| Formula | Functional | Remark | Φm,eff [eV] |
|---|---|---|---|
| crystalline PtTa on amorphous SiO2 | ML-r²SCAN | a learned potential made the glass; this method failed a lab check | 4.45 |